# Surrogate-model predictions for known or invented materials

Calculations on BaAu2F8 (space group I-4) with ML-r²SCAN (remark: without LO-TO splitting) yield a maximum zone-center phonon frequency (no LO-TO splitting) of 612 1/cm.
Calculations on AgPaSiO₅ (space group P-3m1) with ML-r²SCAN (remark: without LO-TO splitting) yield a maximum zone-center phonon frequency (no LO-TO splitting) of 988 1/cm.
With ML-r²SCAN, we obtain for HfO₂ with a largely disordered Sn₃Zr metal gate, with 7 O/nm² at the interface (remark: a learned potential made the glass; this method failed a lab check) an eWF of 4.33 eV.
Calculations on Na₃ScBr₆ (space group P6₃/mcm) with ML-r2SCAN+rVV10 yield a bulk modulus B_0 of 18.6 GPa.
Calculations on the (1 1 3) surface plane of La₂Ni₃AlSi₄ (space group P-4m2) with ML-r²SCAN yield a surface energy of 1.44 J/m2.
Calculations on La₂Ga₂Sn₄PtC (space group P2/m) with ML-r²SCAN yield a plasma frequency of 3.43 eV.
Calculations on single-layer ZrS₂/CoSi₂ (111) with ML-r2SCAN+rVV10 yield an unrelaxed separation energy per unit area of 0.63 J/m2.
With ML-r2SCAN+rVV10, we obtain for the rhombohedral BaSiF₆ (11-20)/stannite Cu₂CdGeTe₄ (001) interface (remark: this method failed a lab check) a separation work of 0.24 J/m2.